Surrogate-model predictions

monoclinic HfO2 (space group P21/c), As on Hf's site next to Si on Hf's site / ML-DFT-HSE06 / pairing energy (neutral pair from neutral constituents, energy cost of separating the pair): 0.53 eV
cubic BAs (space group F-43m), Sc on B's site next to interstitial Cu / estimated DFT-HSE06 / pairing energy ((Sc_B-Cuᵢ)⁻ from Sc_B⁰ + Cuᵢ⁻, energy cost of separating the pair): 0.45 eV
zincblende InP (space group F4̄3m), Fe–Al defect pair (Feᵢ–Al_In) / ML-predicted DFT-HSE06 (remark: shallow levels aren't counted) / (2+/+) level relative to the valence band maximum: 0.22 eV
ZnS (space group F-43m), Ta migration by the interstitial mechanism, zinc-blende, charge 0 / surrogate DFT-r2SCAN / migration barrier: 1.22 eV
2H-MoS₂ (space group P6₃/mmc), Cu–vacancy defect pair (Cuᵢ–V_Mo) / ML-predicted DFT-HSE06 / pairing energy ((V_Mo-Cuᵢ)⁻ from V_Mo²⁻ + Cuᵢ⁺, energy cost of separating the pair): 1.81 eV
wurtzite AlN, Mn–C defect pair (Mn_Al–C_Al) / ML-DFT-HSE06 / pairing energy (neutral pair from neutral constituents, energy cost of separating the pair): 2.81 eV
C (space group Fd3̄m), F–Al defect pair (F_C–Al_C) / surrogate DFT-HSE06 / pairing energy ((Al_C-F_C)⁰ from Al_C⁻ + F_C⁺, energy cost of separating the pair): 4.82 eV
GeO2 (space group P3121), Te migration by the vacancy mechanism, α-quartz, on O's site, paired with a vacancy of O, charge 0 / estimated DFT-HSE06 / migration barrier: 3.79 eV
3C-SiC (space group F4̄3m), K–vacancy defect pair (Kᵢ–V_Si) / estimated DFT-HSE06 (remark: shallow levels aren't counted) / (0/-) level's depth below the conduction band minimum: 0.41 eV
diamond cubic Si (space group Fd-3m), Sb on Si's site next to interstitial Fe / ML-estimated DFT-HSE06 / pairing energy ((Sb_Si-Feᵢ)²⁺ from Sb_Si⁺ + Feᵢ⁺, energy cost of separating the pair): -0.4 eV
2H-WSe2 (space group P63/mmc), Cl on Se's site next to interstitial Li / ML-estimated DFT-HSE06 / pairing energy ((Cl_Se-Liᵢ)²⁺ from Cl_Se⁺ + Liᵢ⁺, energy cost of separating the pair): -0.38 eV
CdTe (space group F4̄3m), Si interstitial migration, zinc-blende, q=+1 / ML-predicted DFT-r2SCAN / migration barrier: 0.58 eV
TiO₂ (space group I4₁/amd), Cr interstitial migration, anatase, q=+4 / ML-estimated DFT-r2SCAN / migration barrier: 1.34 eV
hexagonal La₂O₃, O–Li defect pair (Oᵢ–Li_La) / ML-DFT-HSE06 / pairing energy (n-type limit, E_F = E_c, energy cost of separating the pair): 0.01 eV
β-Ga₂O₃ (space group C2/m), Mn–N defect pair (Mnᵢ–N_O) / ML-estimated DFT-HSE06 (remark: shallow levels aren't counted) / (4+/2+) level's depth below the conduction band minimum: 3.43 eV
alpha-quartz SiO2 (space group P3221), vacancy of O next to interstitial F / ML-DFT-HSE06 / pairing energy (n-type limit, E_F = E_c, energy cost of separating the pair): 0.45 eV
beta-Si₃N₄ (space group P6₃/m), Fe–C defect pair (Fe_Si–C_Si) / estimated DFT-HSE06 / pairing energy (neutral pair from neutral constituents, energy cost of separating the pair): 0.72 eV
ZrHfO₄ (space group Pc), Si–Ca defect pair (Si_Hf–Ca_Zr), an ordered alloy / ML-DFT-HSE06 / pairing energy (Fermi level at the host's own trapped hole's level, energy cost of separating the pair): 0.59 eV
wurtzite GaN, O–Zn defect pair (Oᵢ–Zn_Ga) / surrogate DFT-HSE06 (remark: shallow levels aren't counted) / (-/3-) level relative to the valence band maximum: 3.16 eV
monoclinic ZrO2 (space group P21/c), Si on Zr's site next to W on Zr's site / ML-predicted DFT-HSE06 / pairing energy ((Si_Zr-W_Zr)³⁻ from Si_Zr²⁻ + W_Zr⁻, energy cost of separating the pair): -0.26 eV
c-BN, vacancy–Sr defect pair (V_B–Sr_B) / surrogate DFT-HSE06 / pairing energy ((Sr_B-V_B)⁴⁻ from Sr_B⁻ + V_B³⁻, energy cost of separating the pair): -0.07 eV
GaAs (space group F4̄3m), W interstitial migration, zinc-blende, q=+2 / estimated DFT-r2SCAN / migration barrier: 1.37 eV
cubic Sc2O3 (space group Ia-3), Ge on Sc's site next to interstitial K / estimated DFT-HSE06 (remark: shallow levels aren't counted) / (0/2-) level relative to the valence band maximum: 5.04 eV
Rh (space group Fm3̄m), diffusion of the K_Rh-V_Rh complex, fcc / ML-estimated DFT-r2SCAN / migration barrier: 2.18 eV
wurtzite ZnO (space group P6₃mc), F–C defect pair (F_O–C_O) / surrogate DFT-HSE06 / pairing energy ((C_O-F_O)⁰ from C_O⁻ + F_O⁺, energy cost of separating the pair): 0.63 eV
MgO (space group Fm-3m), Cr migration by the interstitial mechanism, rock-salt, charge 0 / ML-estimated DFT-r2SCAN / migration barrier: 0.37 eV
θ-Al2O3 (space group C2/m), vacancy of Al next to interstitial Cu / surrogate DFT-HSE06 (remark: shallow levels aren't counted) / (2+/+) level relative to the valence band maximum: 0.64 eV
cubic In₂O₃, N–La defect pair (N_O–La_In) / ML-DFT-HSE06 (remark: shallow levels aren't counted) / (0/-) level relative to the valence band maximum: 2.05 eV
rhombohedral AlLaO₃, vacancy–Re defect pair (V_O–Re_La) / ML-estimated DFT-HSE06 (remark: shallow levels aren't counted) / (4+/3+) level relative to the valence band maximum: 2.24 eV
alpha-SnO, Be–Al defect pair (Beᵢ–Al_Sn) / ML-predicted DFT-HSE06 / pairing energy (E_F = E_v + E_g/2, energy cost of separating the pair): 0.97 eV
zircon (ZrSiO₄), Y–Ca defect pair (Y_Si–Ca_Zr) / surrogate DFT-HSE06 (remark: shallow levels aren't counted) / (2+/+) level relative to the valence band maximum: 0.05 eV
CuAu-I ordered GaInAs₂, Mo–Mg defect pair (Mo_Ga–Mg_Ga), an ordered alloy / ML-DFT-HSE06 / pairing energy (p-type limit, E_F = E_v, energy cost of separating the pair): 0.27 eV